| compound | theory | remark | contact angle [degrees] |
|---|---|---|---|
| Na(110) in contact with ZnGa2O4(001) (spinel type) | ML-r2SCAN+rVV10 | this method failed a lab check | 0 |